Machine-learning estimates, not calculations

face-centered cubic Pd(100) deposited on orthorhombic CuTe(001); surrogate r2SCAN+rVV10; ideal work of separation 1.9 J/m2
tetragonal SnO(001) deposited on inverse perovskite K<sub>3</sub>AuO(110); surrogate r2SCAN+rVV10; ideal work of separation 0.3 J/m2
O-terminated PdCoO<sub>2</sub>(0001)–La(001) interface; surrogate r2SCAN+rVV10 (remark: this method has passed no lab check, and failed one on pairs that react); ideal work of separation 5.2 J/m2
cubic ZrB<sub>12</sub>(110) deposited on tetragonal GeO<sub>2</sub>(100); surrogate r2SCAN+rVV10 (remark: this method failed a lab check: work of separation); ideal work of separation 2.7 J/m2
L12 Ni<sub>3</sub>Si(100) deposited on face-centered cubic Pt(100); surrogate r2SCAN+rVV10; ideal work of separation 4.9 J/m2
rhombohedral HgIn(10-14) deposited on hexagonal AlB<sub>2</sub>(10-12); surrogate r2SCAN+rVV10; ideal work of separation 1.4 J/m2
trigonal MgAl<sub>2</sub>C<sub>2</sub>(0001) deposited on tetragonal PrOI(001); surrogate r2SCAN+rVV10; ideal work of separation 0.3 J/m2
tetragonal TaP(101) deposited on tetragonal Y<sub>2</sub>BiO<sub>2</sub>(103); surrogate r2SCAN+rVV10; ideal work of separation 1.5 J/m2
Cmcm NbB(010) on Cmmm Nb5B6(010); surrogate r2SCAN+rVV10; ideal work of separation 7.4 J/m2
B2 TbZn(110) deposited on trigonal ThCu<sub>2</sub>P<sub>2</sub>(0001); surrogate r2SCAN+rVV10 (remark: this method failed a lab check: work of separation); ideal work of separation 2 J/m2
hexagonal Mn<sub>5</sub>Ge<sub>3</sub>(10-10) deposited on cubic Ge(110); surrogate r2SCAN+rVV10 (remark: this method failed a lab check: work of separation); ideal work of separation 2 J/m2
La(001) on RuB2(110) (ruthenium diboride structure); surrogate r2SCAN+rVV10 (remark: this method has passed no lab check, and failed one on pairs that react); ideal work of separation 2.8 J/m2
CuZn(110) on Li2O(111) (antifluorite structure); surrogate r2SCAN+rVV10 (remark: this method failed a lab check: a work of adhesion's change between two substrates); ideal work of separation 0.7 J/m2
cubic ZrRu(110) deposited on rhombohedral TlSbTe<sub>2</sub>(11-20); surrogate r2SCAN+rVV10 (remark: this method failed a lab check: work of separation); ideal work of separation 2.1 J/m2
cubic TiC(100) deposited on cubic Cu<sub>3</sub>NbS<sub>4</sub>(110); surrogate r2SCAN+rVV10 (remark: this method failed a lab check: work of separation); ideal work of separation 0.9 J/m2
P63/mmc Pm(0001) on Cmc21 MoP2(010); surrogate r2SCAN+rVV10; ideal work of separation 3 J/m2